A machine-learned model estimated all of the following values to approximate the stated functional; they are not calculations or measurements. Some random noise has been added.

Applied to the Hf_{Mg}-Hf_{i} associate in MgO (Fm-3m), surrogate HSE06 gives the binding energy (positive if they attract) (between neutral defects) as 2.17 eV.
Going by surrogate HSE06, the binding energy (positive if they attract) (between neutral defects) for a substitutional Se impurity at the N site neighboring a substitutional Cd impurity at the Al site in aluminium nitride should be about 4.4 eV.
With surrogate HSE06, the binding energy (energy cost of separating the pair) for neutral defects for the rhenium-silicon pair (Re_Zn–Si_O) in IGZO (InGaZnO4) (P2/m, an ordered alloy) is 2.3 eV.
The binding energy (positive if they attract) (between neutral defects) that surrogate HSE06 assigns to the manganese-manganese pair (Mn(i)–Mn(i)) in beta-Si3N4 is 1.2 eV.
